Compound & Symmetry & Method & Estimated band gap [eV] \\
\hline
potassium strontium hexanitrocuprate(II) & Fmmm & ML-r2SCAN+U & 1.15 \\
MgNpO4 & I41md & ML-r2SCAN+U & 2.00 \\
Sc3Zn2Ga4 & C2/m & ML-r2SCAN meta-GGA & 0.00 \\
Na3Eu2GePd7Pb3 & P-6m2 & ML-DFT (PBEsol) & 0.00 \\